Estimates, from a fitted model

Each compound, then its ML-estimated Debye temperature [kelvin]
Y0.8Sc0.2Pd2Pb 198
LiRhBr 223
LaNbAsSe 279
EuB2Os 325
LiErGeO4 449
Ba2PdB2 197
Ir0.5452Rh0.0348Pd0.36Te2 [Pa-3] 211
CrSnTe3 181
Bi1.89Pb0.11Pd 153
LaMgSc4 279
PbPt2Yb 165
GdGa3 256
Nb0.86Co0.2Ni0.8As 354
Li3Mn2SbO6 521
Yb0.4Eu0.6AgCu4 250
Hf0.7Rh0.3 163
La0.85Ho0.15Au0.99 156
Sc11Al10 449
CaPH5C4S2O4 283
Sr0.75Eu0.25CeAs2 231
CuRh2Se3.79Te0.21 194
SmZn2Sb2 225
GaAgGe 244
Rh2PtO2 308
Cd3AgPSe6 179
Sr3Mn2WO9 427
Ca2CuTe0.54W0.46O6 [I4/m] 455
Mo0.53W0.47 410
ordered CdSiAs0.5P1.5 332
HfZrTa 163
Au0.55Pt0.45Te2 186
TiNbFe 385